According to ML-DFT-HSE06, Rb3Nb3O6(BO3)2 (P31m) has a refractive index of 1.94.
At the ML-DFT-HSE06 level, CH₃Br₃Mn (P2₁/c, No. 14) shows a refractive index of 1.75.
At the ML-DFT-r2SCAN level, SrSm2SnO6 (R3) shows a refractive index of 1.97.
At the ML-r²SCAN+U and HSE06 level, ZnAlRhO₄ (Imma, No. 74) shows a refractive index of 2.09.
According to ML-DFT-HSE06, Mg₃CaTiWO₉ (P6₃mc, No. 186) has a refractive index of 1.90.
According to ML-DFT-HSE06, Ba₂PuS₆ (P4₂/nmc, No. 137) has a refractive index of 2.40.
According to ML-DFT-HSE06, SrBGa₃OS₆ (P2₁, No. 4) has a refractive index of 2.12.
According to ML-DFT-HSE06, Sr₂Zn₂O₂TeS (P3m1, No. 156) has a refractive index of 2.17.
At the ML-DFT-r2SCAN level, Na₆Hf₂O₇ (C2/c, No. 15) shows a refractive index of 1.71.
At the ML-DFT-HSE06 level, Ba₇NbIn₃F₂₇ (P3m1, No. 156) shows a refractive index of 1.546.
According to ML-r²SCAN, of the electrons alone, at long wavelengths, Ru(NH₂)S (Pna2₁, No. 33) has a refractive index of 3.23.
According to ML-DFT-HSE06, TlTiTaO₅ (Pnma, No. 62) has a refractive index of 2.12.
At the ML-DFT-r2SCAN level, Cu₂BeSiS₄ (I4̄2m, No. 121) shows a refractive index of 2.56.
At the ML-DFT-HSE06 level, BaMn₂Sb₂O₈ (I4₁/acd, No. 142) shows a refractive index of 1.93.
At the ML-r²SCANh, of the electrons alone, at long wavelengths level, BaC₂O₂N₂ (R3c, No. 161) shows a refractive index of 1.73.
At the ML-DFT-HSE06 level, NaSb(AsO₄)₂ (R3̄, No. 148) shows a refractive index of 1.71.